- HfCo2/gallium nitride (10-10) stack: ML-r2SCAN with HSE06 band edges (remark: this method failed a lab check) electron barrier 0.84 eV
- diplatinum silicide/aluminum phosphide (001) stack: ML-r2SCAN with HSE06 band edges (remark: this method failed a lab check) electron barrier 0.85 eV
- Mo2N on Si(110): ML-r2SCAN with HSE06 band edges (remark: this method failed a lab check) electron barrier 0.52 eV
- lutetium monosilicide/AlGaN2 (0001) stack: ML-r2SCAN with HSE06 band edges (remark: this method failed a lab check) electron barrier 0.95 eV